Machine-learning estimates, not calculations

Formula; Space group; System; Method; Remark; Result
AsGa; -; substitutional La on the Ga site adjacent to substitutional O on the As site; ML-predicted hybrid DFT (HSE06); shallow levels aren't counted; transition level ε(+/−) measured from the VBM 0.89 eV
GeO2; #152; B interstitial migration, α-quartz, triply positive; ML-DFT (r2SCAN); -; migration barrier 0.91 eV
Ga2O3; #12; diffusion of the Lu_Ga-v_Ga complex, β-phase, triply negative; ML-hybrid DFT (HSE06); -; migration barrier 2.14 eV
AlN; -; substitutional Li on the Al site adjacent to Co at an interstitial site; surrogate hybrid DFT (HSE06); shallow levels aren't counted; transition level ε(+/0) measured from the VBM 1.51 eV